{"compound": "amorphous Ga11Se7Te82", "method": "ML-r²SCAN+D3", "remark": "a learned potential made the glass", "formation energy [eV/atom]": -0.01}
{"compound": "amorphous Si0.53Mg0.21Al0.2Y0.06O1.66", "method": "ML-r2SCAN", "remark": "a learned potential made the glass", "formation energy [eV/atom]": -3.02}
{"compound": "amorphous Si0.46Al0.42Sr0.12O1.67", "method": "ML-r2SCAN", "remark": "a learned potential made the glass", "formation energy [eV/atom]": -3.08}
{"compound": "amorphous La0.48Si0.41Ti0.11OxNy (N/(N+O) = 0.33)", "method": "ML-r2SCAN", "remark": "a learned potential made the glass", "formation energy [eV/atom]": -2.69}
{"compound": "amorphous Si0.66Sc0.23Ti0.11OxNy (N/(N+O) = 0.19)", "method": "ML-r2SCAN", "remark": "a learned potential made the glass", "formation energy [eV/atom]": -2.70}
{"compound": "amorphous Ge14Si11Ga3Te72", "method": "ML-r²SCAN+D3", "remark": "a learned potential made the glass", "formation energy [eV/atom]": 0.03}
{"compound": "amorphous Sb37Si4Te59", "method": "ML-r²SCAN+D3", "remark": "a learned potential made the glass", "formation energy [eV/atom]": 0.01}
{"compound": "amorphous As7Se80Sn13", "method": "ML-r²SCAN+D3", "remark": "a learned potential made the glass", "formation energy [eV/atom]": -0.05}
{"compound": "amorphous Al0.68Sr0.32O1.34", "method": "ML-r2SCAN", "remark": "a learned potential made the glass", "formation energy [eV/atom]": -3.18}
{"compound": "amorphous As51La49 oxynitride with 16% N", "method": "ML-r2SCAN", "remark": "a learned potential made the glass", "formation energy [eV/atom]": -2.56}
{"compound": "amorphous As33Se58Si9", "method": "ML-r²SCAN+D3", "remark": "a learned potential made the glass", "formation energy [eV/atom]": -0.12}
{"compound": "amorphous Si17Sb7Se76", "method": "ML-r²SCAN+D3", "remark": "a learned potential made the glass", "formation energy [eV/atom]": -0.21}